Machine-learning estimates, not calculations

When L21 Co2FeAl(100) with a tetragonal TaO2(110) overlayer is calculated with ML-predicted r2SCAN+rVV10, the W_sep is 2.14 J/m².
We ran ML-predicted r2SCAN+rVV10 on Fm-3m ScAs(100) on I-42d ZnSnP2(100) (remark: this method failed a lab check: work of separation) and found that its W_sep is 0.66 J/m².
When P42/mnm Ti2N(110) on I41/amd YSi2(101) is calculated with ML-predicted r2SCAN+rVV10, the W_sep is 3.8 J/m².
When cubic Ni3Ge(100) with an orthorhombic Cr3C2(001) overlayer is calculated with ML-predicted r2SCAN+rVV10, the W_sep is 5.42 J/m².
When bcc Li(110) with a hexagonal Ti(0001) overlayer is calculated with ML-predicted r2SCAN+rVV10, the W_sep is 1.99 J/m².
When hexagonal Zr5Si3(0001) with a hexagonal Cd(0001) overlayer is calculated with ML-predicted r2SCAN+rVV10, the W_sep is 2.34 J/m².
When P63/mmc PtSb(10-10) on Pm-3m TbHg(100) is calculated with ML-predicted r2SCAN+rVV10, the W_sep is 2.69 J/m².
When I4/mcm W5Si3(100) on Cmcm MgTi2O5(001) is calculated with ML-predicted r2SCAN+rVV10 (remark: this method failed a lab check: work of separation), the W_sep is 1.47 J/m².
We ran ML-predicted r2SCAN+rVV10 on rhombohedral InSe(0001) with a tetragonal PdHg(101) overlayer (remark: this method failed a lab check: work of separation) and found that its W_sep is 0.57 J/m².
When Fm-3m Na2S(111) on Pnnm InS(101) is calculated with ML-predicted r2SCAN+rVV10, the W_sep is 0.54 J/m².
When Fm-3m K2O(111) on R3m KBrO3(11-20) is calculated with ML-predicted r2SCAN+rVV10, the W_sep is 0.45 J/m².
When delafossite PtCoO2(01-12) with a tetragonal CoSn2(110) overlayer is calculated with ML-predicted r2SCAN+rVV10, the W_sep is 1.86 J/m².
When tetragonal Ca4As2O(101) with a fcc Co(111) overlayer is calculated with ML-predicted r2SCAN+rVV10 (remark: this method failed a lab check: work of separation), the W_sep is 1.68 J/m².
We ran ML-predicted r2SCAN+rVV10 on orthorhombic CoGe2(110) with an antifluorite Ir2P(110) overlayer and found that its W_sep is 3.42 J/m².
When orthorhombic Ag2GeS3(110) with a cubic InSb(100) overlayer is calculated with ML-predicted r2SCAN+rVV10, the W_sep is 0.87 J/m².
When Fm-3m ZrB12(111) on Pm-3m TiIr3(111) is calculated with ML-predicted r2SCAN+rVV10, the W_sep is 5.88 J/m².
When a Ru(0001)/NiSi(210) stack is calculated with ML-predicted r2SCAN+rVV10 (remark: this method has passed no lab check, and failed one on pairs that react), the W_sep is 4.27 J/m².
We ran ML-predicted r2SCAN+rVV10 on I4/mmm Y2BiO2(103) on Fm-3m KF(100) (remark: this method failed a lab check: work of separation) and found that its W_sep is 0.6 J/m².
We ran ML-predicted r2SCAN+rVV10 on orthorhombic PdSi(101) with an orthorhombic IrGe(001) overlayer and found that its W_sep is 2.56 J/m².
We ran ML-predicted r2SCAN+rVV10 on Im-3m K(100) on P4/nmm BiOBr(001) (remark: this method failed a lab check: work of separation) and found that its W_sep is 0.62 J/m².
When orthorhombic OsP2(001) with a C15 LuIr2(111) overlayer is calculated with ML-predicted r2SCAN+rVV10 (remark: this method failed a lab check: work of separation), the W_sep is 3.65 J/m².
We ran ML-predicted r2SCAN+rVV10 on trigonal CaMg2As2(10-11) with a cubic YbHg(111) overlayer (remark: this method failed a lab check: work of separation) and found that its W_sep is 1.07 J/m².
We ran ML-predicted r2SCAN+rVV10 on cubic Si(100) with a hexagonal Hf5Ge3(10-10) overlayer (remark: this method failed a lab check: work of separation) and found that its W_sep is 3.12 J/m².
When tetragonal BaTiO3(110) with a tetragonal BaTe2(112) overlayer is calculated with ML-predicted r2SCAN+rVV10, the W_sep is 0.96 J/m².